Update: Sc₂NiS₄ (Fd-3m) ML-estimated zero-frequency dielectric constant is 17.6.
Update: Ti2WCl14 ML-estimated thermal conductivity is 0.0051 W/(cm K).
Update: Ba₃Gd₂As₄S₁₆ ML-estimated bandgap is 2.28 eV.
Update: ZrS₁.₀₇Te₀.₉₃ ML-estimated ionisation energy is 5.8 electron-volts.
Update: Ga0.26In0.74Sb ML-estimated high-frequency dielectric constant is 15.
Update: Cs4SrLa2SO9 ML-estimated shear wave velocity is 2.13 km/s.
Update: O₉Ru₂TmW₃ (P6₃/mmc) ML-estimated volume per atom is 11.24 Å^3.
Update: BaNiN₃F₁₃ ML-estimated high-frequency dielectric constant is 2.2.
Update: LiLaO2 ML-estimated enthalpy of formation is -3.1 eV/atom.
Update: K3Cs3Nb8P5O35 [R32] ML-estimated lattice parameter c is 7.40 ångströms.
Update: SrZnPd ML-estimated Debye temperature θ_D is 142 kelvins.
Update: Al₀.₆₄In₀.₁₃B₀.₀₁₈₄Ga₀.₂₁₁₆N ML-estimated high-frequency dielectric constant is 4.4.